These calculated values have been blurred a little, so none is exact

monoclinic hafnia, oxygen divacancy (VO–VO) / approximate HSE / pair binding energy ((Va$_\text{O}$-Va$_\text{O}$)$^{-}$ from Va$_\text{O}^{-}$ + Va$_\text{O}^{0}$, positive = bound): 0.48 eV